According to ML-DFT (r2SCAN), orthorhombic P2Sr (space group Pna21) has a mean linear thermal expansion at 300 K of 13 ppm/K.
At the ML-r²SCAN+rVV10 level, cubic Al32As31Bi (space group P-43m) shows a mean linear thermal expansion at 300 K of 4 ppm/K.
At the ML-r²SCAN, quasi-harmonic to first order level, monoclinic Co6Cu2Mg2Zn3 (space group C2/m) shows a mean linear thermal expansion at 300 K by r2SCAN of 14 10⁻⁶/K.
At the ML-r²SCAN, quasi-harmonic to first order level, rhombohedral Al3GeMn (space group R-3m) shows a mean linear thermal expansion at 300 K by r2SCAN of 14 10⁻⁶/K.
At the ML-r²SCAN+rVV10 level, SrPd2S4 (space group P21/m) shows a mean linear thermal expansion at 300 K of 11 ppm/K.
According to ML-r²SCAN, quasi-harmonic to first order, Na7Sr8Mg9 (space group P-3m1) has a mean linear thermal expansion at 300 K by r2SCAN of 27 10⁻⁶/K.
At the ML-DFT (r2SCAN) level, monoclinic InSbTi4 (space group C2/m) shows a mean linear thermal expansion at 300 K of 10 ppm/K.
At the ML-DFT (r2SCAN) level, rhombohedral Ge3NpY3 (space group R3c) shows a mean linear thermal expansion at 300 K of 11 ppm/K.